Estimated by a model fitted to DFT

KO(010) with a MgPd(110) overlayer / ML-predicted r²SCAN+rVV10 (remark: this method failed a lab check: work of separation) / work of separation: 0.61 J/m²
CaI2(0001) with a cubic ZnS(111)A overlayer / ML-predicted r²SCAN+rVV10 / work of separation: 0.18 J/m²
ZrW2(111) with a TaN(11-20) [P-62m] overlayer / ML-predicted r²SCAN+rVV10 / work of separation: 4.39 J/m²
KAuO2(011) with a TiW(110) [bcc (110)] overlayer / ML-predicted r²SCAN+rVV10 (remark: this method failed a lab check: work of separation) / work of separation: 4.47 J/m²
Tl2O(0001) with a LaCu2(0001) overlayer / ML-predicted r²SCAN+rVV10 (remark: this method failed a lab check: work of separation) / work of separation: 1.04 J/m²
Cu(001)/LiTaO3(11−20) stack / ML-predicted r²SCAN+rVV10 (remark: this method failed a lab check: a work of adhesion's change between two substrates) / work of separation: 0.97 J/m²
β-W(100) with an Ir(111) overlayer / ML-predicted r²SCAN+rVV10 / work of separation: 6.26 J/m²
YI3(0001) with an Y4C5(010) overlayer / ML-predicted r²SCAN+rVV10 (remark: this method failed a lab check: work of separation) / work of separation: 0.46 J/m²
Th(111) with a PtSe2(0001) overlayer / ML-predicted r²SCAN+rVV10 / work of separation: 2.27 J/m²
R-3m Ti5Al2C3(0001) on P-3m1 Sc2C(0001) / ML-predicted r²SCAN+rVV10 / work of separation: 3.1 J/m²
P21/m ZrTe3(001) on Cmcm FeAl6(111) / ML-predicted r²SCAN+rVV10 / work of separation: 0.78 J/m²
BP(110) with a GaAs(110) overlayer / ML-predicted r²SCAN+rVV10 / work of separation: 1.53 J/m²
P42/mnm TiO2(110) on R-3m SrUO4(01-12) / ML-predicted r²SCAN+rVV10 / work of separation: 1.17 J/m²
CuPd(110)/RuB2(210) stack / ML-predicted r²SCAN+rVV10 (remark: this method has passed no lab check, and failed one on pairs that react) / work of separation: 3.45 J/m²
P63/mmc ScAl3C3(10-10) on Fm-3m CdO(100) / ML-predicted r²SCAN+rVV10 / work of separation: 1.64 J/m²
P63/mmc Ti2AlN(0001) on P63/m Nb3Te4(10-10) / ML-predicted r²SCAN+rVV10 / work of separation: 2.31 J/m²
I41/amd MoB(001) on I4/mmm SrO2(001) / ML-predicted r²SCAN+rVV10 (remark: this method failed a lab check: work of separation) / work of separation: 1.68 J/m²
SrMg2As2(10-11) with a NbRu(110) overlayer / ML-predicted r²SCAN+rVV10 (remark: this method failed a lab check: work of separation) / work of separation: 1.66 J/m²
LiCl(100) with a LaS(100) overlayer / ML-predicted r²SCAN+rVV10 (remark: this method failed a lab check: work of separation) / work of separation: 0.46 J/m²
YbHg(100) with a Pt(100) overlayer / ML-predicted r²SCAN+rVV10 / work of separation: 4.42 J/m²
Fe3Si(110) with a TaSi2(10-10) overlayer / ML-predicted r²SCAN+rVV10 / work of separation: 3.62 J/m²
Ba2NF(10-14) with a TbAs(100) overlayer / ML-predicted r²SCAN+rVV10 (remark: this method failed a lab check: work of separation) / work of separation: 1.11 J/m²
TiB2(10-11) with a BaPd(010) overlayer / ML-predicted r²SCAN+rVV10 / work of separation: 1.32 J/m²
Rh(111)/YB6(111) stack / ML-predicted r²SCAN+rVV10 (remark: this method has passed no lab check, and failed one on pairs that react) / work of separation: 3.69 J/m²
Ti(0001) with a Co2AlSi2(0001) overlayer / ML-predicted r²SCAN+rVV10 / work of separation: 4.47 J/m²
La(001) on TaN(10−10) (tungsten carbide structure) / ML-predicted r²SCAN+rVV10 (remark: this method has passed no lab check, and failed one on pairs that react) / work of separation: 2.6 J/m²
Fd-3m ZrMo2(110) on Im-3 IrSb3(110) / ML-predicted r²SCAN+rVV10 (remark: this method failed a lab check: work of separation) / work of separation: 3.33 J/m²
ZnV2O6(001) with a SrPd5(11-21) overlayer / ML-predicted r²SCAN+rVV10 (remark: this method failed a lab check: work of separation) / work of separation: 1.23 J/m²
I4/mmm ZrH2(112) on P4/mmm MnAl(001) / ML-predicted r²SCAN+rVV10 / work of separation: 2.73 J/m²
Pm-3m SrTiO3(100) on F-43m YNiSb(100) / ML-predicted r²SCAN+rVV10 / work of separation: 1.68 J/m²
CaMoO4(001) with a TiGa3(001) overlayer / ML-predicted r²SCAN+rVV10 (remark: this method failed a lab check: work of separation) / work of separation: 1.76 J/m²
Ag2BaGeS4(110) with a Zr3AlN(001) overlayer / ML-predicted r²SCAN+rVV10 (remark: this method failed a lab check: work of separation) / work of separation: 2.21 J/m²